Estimates, from a fitted model

# ML-estimated band gap [eV]; ML-estimated highest phonon frequency [cm⁻¹]
Sr<sub>0.12</sub>Zn<sub>0.88</sub>O, 3.23, 601
AlV4Se7.84S0.16, 0.19, 388
HgBaSiSe<sub>4</sub>, 2.71, 451
Zn<sub>3</sub>Na<sub>2</sub>O<sub>4</sub>, 3.19, 631
K2Hg3Ge1.9Si0.1S8, 2.70, 468
Li2Mo2O7, 3.54, 974
CdAg2(PTe3)2, 1.14, 385
La<sub>0.9</sub>Ce<sub>0.1</sub>N<sub>0.94</sub>, 1.32, 459